Machine-learning estimates, not calculations

Crystal, Space group, System, Theory, Remark, Result
α-quartz SiO2, P3221, Cd on Si's site next to Li on Si's site, surrogate DFT-HSE06, shallow levels aren't counted, transition level ε(+/0) measured from the VBM 1.08 eV
beta-Ga2O3, -, S_O–La_Ga complex, estimated DFT-HSE06, shallow levels aren't counted, transition level ε(4+/2+) measured from the VBM 1.28 eV
wurtzite AlN, -, Cr_i–Li_Al complex, surrogate DFT-HSE06, shallow levels aren't counted, transition level ε(+/0) measured from the VBM 1.34 eV
wurtzite GaN, P63mc, C on Ga's site next to interstitial K, surrogate DFT-HSE06, shallow levels aren't counted, transition level ε(2+/0) measured from the VBM 2.81 eV
HfO2, Pca21, interstitial Li next to interstitial O, ML-predicted DFT-HSE06, shallow levels aren't counted, transition level ε(+/-) measured from the VBM 2.06 eV
3C-SiC, F-43m, Be_Si–Au_C complex, ML-predicted DFT-HSE06, shallow levels aren't counted, acceptor ionization energy (0/-) 1.2 eV
alpha-Al2O3, R-3c, C on O's site next to In on Al's site, surrogate DFT-HSE06, shallow levels aren't counted, acceptor ionization energy (0/-) 3.66 eV
cubic Y2O3, -, Ni_Y–B_Y complex, surrogate DFT-HSE06, shallow levels aren't counted, transition level ε(-/2-) measured from the VBM 4.48 eV
monoclinic ZrO2, P21/c, Al on Zr's site next to Li on Zr's site, ML-predicted DFT-HSE06, shallow levels aren't counted, transition level ε(-/2-) measured from the VBM 1.33 eV